Values estimated by a neural network for real and hypothetical materials (not first-principles results).

TiNa2F6 (P321, no. 150) was studied in ML-r2SCAN, where its total (electronic + ionic) dielectric constant equals 6.24.

an amorphous SiO2/HfO2 stack with an oxide layer whose cations are 75% gadolinium and 25% lithium was studied in ML-r2SCAN (remark: a learned potential made the glass; this method failed a lab check; the HfO2 is largely crystalline), where its threshold voltage shift equals -0.616 V.

a HfPd3/CdS(000-1) Schottky contact was studied in ML-r²SCAN with HSE06 band edges (remark: this method failed a lab check), where its electron barrier height equals 0.43 eV.

Within ML-r2SCAN, ZnW2V2Ti2 (I4/mmm, no. 139) is found to have an intrinsic resistivity at 300 K of 45.1 μΩ-cm.

Mo2CeTlO8 (C2/m, no. 12) was studied in ML-HSE06, where its estimated band gap Eg equals 2.78 eV.

SrCaTaN3 (Cmcm) was studied in ML-r2SCAN, where its estimated band gap Eg equals 1.76 eV.

Within ML-r²SCAN+U, CrCaTeO6 (Cc, no. 9) is found to have an E_form of -2.07 eV atom⁻¹.

A vacant Sn site in SnVO7P (P1, no. 1) was studied in ML-r²SCAN+rVV10 with HSE06 band edges (remark: further charges may be stable), where its (0/+1) charge transition level above the VBM equals 1.37 eV.

Within ML-r²SCAN+rVV10, a dilute Fe solute in C (P63/mmc, no. 194) is found to have a ΔH_sol (elemental solute reference) of 5.31 eV.

Within ML-r2SCAN, AgTiF5 (Immm) is found to have a hole mass of 2.62 m_0.

The (30-1) facet of LaCsSiO4 (P21/m, no. 11) (from the bulk band edges) was studied in ML-r2SCAN, where its VBM depth below vacuum equals 5.42 eV.

The (100) facet of Zn2La2O5 (Pnma, no. 62) was studied in ML-RPBE, where its E_ads(H) from RPBE equals 0.03 eV.

Li2Hf2Si2PIr (P4mm) was studied in ML-r2SCAN (remark: without LO-TO splitting), where its highest phonon wavenumber at q = 0 (without LO–TO splitting) equals 474 cm-1.

Ba4PdTeO8 (Cmmm) was studied in ML-r2SCAN (remark: without LO-TO splitting), where its highest phonon wavenumber at q = 0 (without LO–TO splitting) equals 711 cm-1.

Zn2CaSb2 (Pnma, no. 62) was studied in ML-r²SCAN+rVV10, where its bulk modulus B0 equals 49.9 GPa.

Within ML-r2SCAN, the (20-21) facet of Hf2Ag2Pt6CaLa (P6/mmm, no. 191) is found to have a surface formation energy of 1.44 J/m2.

The (111) surface of HfPtCuZn (F-43m) was studied in ML-RPBE, where its E_ads(H) from RPBE equals -0.34 eV.

Within ML-r2SCAN, perovskite IrCaO3 is found to have an orientation-averaged linear expansion coefficient α(300 K) of 6.9 ppm/°C.

Within ML-r2SCAN, TcIrZn2O6 (P-1, no. 2) is found to have a shear modulus of 65 GPa.

a tetragonal Y2BiO2(101) contact to tetragonal Ca4As2O(001) was studied in ML-r²SCAN+rVV10 with HSE06 band edges (remark: this method failed a lab check), where its electron barrier height equals 0.89 eV.

Within ML-r2SCAN, Cs2B6H6 (Fm-3m, no. 225) (T/K = 300) is found to have an isotopically pure κph of 1.02 W/m-K.

Within ML-r2SCAN, the (010) facet of ZrO2 (Pmn21, no. 31) is found to have a surface formation energy of 1.51 J/m2.

CaCr2O4 (Pmmn) was studied in ML-r²SCAN+U (remark: without LO-TO splitting), where its highest phonon wavenumber at q = 0 (without LO–TO splitting) equals 663 cm-1.

YCu2 on GaN(10-10) was studied in ML-r²SCAN with HSE06 band edges (remark: this method failed a lab check), where its electron barrier height equals 1.02 eV.